# Output of a DFT surrogate for known or invented materials

We ran ML-r2SCAN+rVV10 with HSE06 band edges on R3m GeTe(11-20) on F-43m InP(110) and found that its valence offset (film less substrate) is 0.95 eV.
When the cubic Mg₃P₂(110)/hexagonal CuI(112̄0) interface is calculated with ML-r2SCAN+rVV10 with HSE06 band edges, the valence offset (film less substrate) is -0.51 eV.
When the hexagonal K₃Bi(101̄0)/cubic Y₃Al₅O₁₂(110) interface is calculated with ML-r2SCAN+rVV10 with HSE06 band edges, the valence offset (film less substrate) is 3.73 eV.
When the antifluorite Na₂O(110)/tetragonal CuGaS₂(110) interface is calculated with ML-r2SCAN+rVV10 with HSE06 band edges, the valence offset (film less substrate) is -1.89 eV.
We ran ML-r2SCAN+rVV10 with HSE06 band edges on F-43m GaN(110) on F-43m GaAs(111)B and found that its valence offset (film less substrate) is -1.38 eV.
When the hexagonal CdSe(112̄0)/cubic BaSnO₃(100) interface is calculated with ML-r2SCAN+rVV10 with HSE06 band edges, the valence offset (film less substrate) is 1.78 eV.
When the rhombohedral KErS₂(101̄1)/TiO₂(101) [P4₂/mnm] interface, fit 2 is calculated with ML-r2SCAN+rVV10 with HSE06 band edges (remark: 4f levels left out), the valence offset (film less substrate) is 1.47 eV.
We ran ML-r2SCAN+rVV10 with HSE06 band edges on Fm-3m NaCl(110) on I41/a HfGeO4(001) and found that its valence offset (film less substrate) is 0.41 eV.